Calculated results with some random noise added

3C-silicon carbide (space group F$\bar{4}$3m), B$_\text{Si}$–B$_\text{Si}$ pair; approximate HSE06; binding energy of the complex (isolated defects minus complex) for neutral pair from neutral constituents 1.17 eV
α-quartz SiO2 (space group P3221), Zr on Si's site next to interstitial K; approximate HSE06; binding energy of the complex (isolated defects minus complex) for Fermi energy at the valence band edge 0.26 eV